Estimates from a network trained on simulations (not calculations).

Crystal  Space group  Method  Vibrational free energy F$_{vib}$ at T = 600 K [meV per atom]
InNTi$_{2}$  P6$_{3}$/mmc  ML-r2SCAN  -79
Y3Sb5O12  I-43m  ML-r2SCAN  -74
Ba$_{10}$O$_{5}$P$_{6}$Sb$_{4}$Sr$_{10}$  P$\bar{1}$  ML-r²SCAN+rVV10  -196
CaSe (calcium monoselenide)  P6$_{4}$22  ML-r²SCAN+rVV10  -166
Bi$_{2}$Li$_{2}$O$_{9}$Zr  I$\bar{4}$2d  ML-r²SCAN+U+rVV10  -52
MgTiTeO6  P-31c  ML-r2SCAN  -19
BaSiTeO6  P-6c2  ML-r2SCAN  -21
CuNiP$_{2}$S$_{7}$  C2  ML-r²SCAN+U  -110
Ag$_{3}$Ba$_{3}$Nb$_{2}$Sc$_{3}$Se$_{18}$  C2  ML-r2SCAN  -202
FePdSiTa$_{15}$Ti$_{3}$  R$\bar{3}$m  ML-r2SCAN  -171
Cs2Sr2Ag2Sn  Pnma  ML-r2SCAN  -296
CuGe3Os3RuO12  Pna21  ML-r2SCAN  -39